Estimates for ideal, clean interfaces

With surrogate r2SCAN+rVV10, we obtain for orthorhombic LaAsTe(001)/cubic CaS(100) a work of separation (WoS) of 0.83 J/m^2.
With surrogate r2SCAN+rVV10, we obtain for rhombohedral PdCoO2(01-12)/tetragonal Ta3B2(100) a work of separation (WoS) of 3.9 J/m^2.
With surrogate r2SCAN+rVV10, we obtain for P-4m2 HgCdTe2(100) [zincblende (110)] on Pnnm PtO2(010) a work of separation (WoS) of 1.53 J/m^2.
Calculations on hexagonal Cd(0001)/tetragonal AlInP2(112) [zincblende (110)] with surrogate r2SCAN+rVV10 (remark: this method failed a lab check: work of separation) yield a work of separation (WoS) of 0.73 J/m^2.
Calculations on tetragonal PdHg(110)/cubic CdF2(111) with surrogate r2SCAN+rVV10 (remark: this method failed a lab check: work of separation) yield a work of separation (WoS) of 0.5 J/m^2.
With surrogate r2SCAN+rVV10, we obtain for orthorhombic YGe(010)/orthorhombic Ni3B(010) a work of separation (WoS) of 3.97 J/m^2.
Calculations on a Zr(0001)/B-terminated Ta2B(001) (CuAl2 type) stack with surrogate r2SCAN+rVV10 (remark: this method has passed no lab check, and failed one on pairs that react) yield an interfacial cleavage energy of 4.6 J/m^2.
Calculations on a Pt(001)/HfN(110) (rock salt type) stack with surrogate r2SCAN+rVV10 (remark: this method has passed no lab check, and failed one on pairs that react) yield an interfacial cleavage energy of 4.55 J/m^2.
With surrogate r2SCAN+rVV10, we obtain for orthorhombic AuSn4(010)/tetragonal CoPt(101) a work of separation (WoS) of 2.64 J/m^2.
Calculations on cubic ZnS(110)/monoclinic AlNbO4(110) with surrogate r2SCAN+rVV10 yield a work of separation (WoS) of 0.63 J/m^2.
Calculations on Fm-3m NbN(100) on F-43m TmNiSb(100) with surrogate r2SCAN+rVV10 (remark: this method failed a lab check: work of separation) yield a work of separation (WoS) of 1.89 J/m^2.
With surrogate r2SCAN+rVV10, we obtain for Fm-3m ThN(100) on P-3m1 SrZn2As2(10-11) (remark: this method failed a lab check: work of separation) a work of separation (WoS) of 0.99 J/m^2.
Calculations on cubic BaF2(111)/rhombohedral ZnGeO3(0001) with surrogate r2SCAN+rVV10 yield a work of separation (WoS) of 0.62 J/m^2.
With surrogate r2SCAN+rVV10, we obtain for Im-3m V(100) on Pa-3 PdAs2(100) a work of separation (WoS) of 3.98 J/m^2.
With surrogate r2SCAN+rVV10, we obtain for I-4 Zr3Te(110) on P63/mmc Re(10-10) a work of separation (WoS) of 4.75 J/m^2.
Calculations on Pnma YAlO3(001) on Fm-3m Rb2TeCl6(110) with surrogate r2SCAN+rVV10 yield a work of separation (WoS) of 0.39 J/m^2.
With surrogate r2SCAN+rVV10, we obtain for tetragonal MgF2(100)/SnSe(100) (Pnma) a work of separation (WoS) of 0.24 J/m^2.
Calculations on orthorhombic Pd2B(101)/c-BN(110) with surrogate r2SCAN+rVV10 (remark: this method failed a lab check: work of separation) yield a work of separation (WoS) of 1.04 J/m^2.
Calculations on orthorhombic ZrPtGe(100)/loellingite FeAs2(010) with surrogate r2SCAN+rVV10 (remark: this method failed a lab check: work of separation) yield a work of separation (WoS) of 3.06 J/m^2.
Calculations on tetragonal Mo3B2(110)/trigonal BaMg2Sb2(0001) with surrogate r2SCAN+rVV10 (remark: this method failed a lab check: work of separation) yield a work of separation (WoS) of 1.94 J/m^2.
Calculations on orthorhombic HfSi(001)/orthorhombic Sr2Sn(100) with surrogate r2SCAN+rVV10 (remark: this method failed a lab check: work of separation) yield a work of separation (WoS) of 1.19 J/m^2.
Calculations on 1T'-MoTe2(001)/tetragonal TiAl(001) with surrogate r2SCAN+rVV10 yield a work of separation (WoS) of 2.08 J/m^2.
Calculations on I41md TaAs(101) on Pnnm FeSe2(010) with surrogate r2SCAN+rVV10 (remark: this method failed a lab check: work of separation) yield a work of separation (WoS) of 1.72 J/m^2.
With surrogate r2SCAN+rVV10, we obtain for tetragonal TaMoN(001)/tetragonal Ni3P(110) a work of separation (WoS) of 2.16 J/m^2.